# ML estimates

At1 Br4 Cd3 H3 (#100) was studied in ML-r2SCAN+rVV10, where its hole effective mass equals 1.6 mₑ.

Within ML-DFT (r2SCAN), Al2 La1 O12 Sc1 Sr6 (#160) is found to have a hole effective mass of 4 mₑ.

MgCdPtSe4 (Imma) was studied in ML-DFT (r2SCAN), where its hole effective mass equals 0.9 mₑ.

Within ML-r2SCAN+rVV10, Ba1 Cu2 Se4 Sn1 (#40) is found to have a hole effective mass of 1.1 mₑ.